Estimates from a network trained on simulations for possibly hypothetical materials (not calculations).

ML-r2SCAN+U and HSE06 gives Ni2Al2Ge2O9 [P-3c1] an electronic contribution to the dielectric constant of 3.69.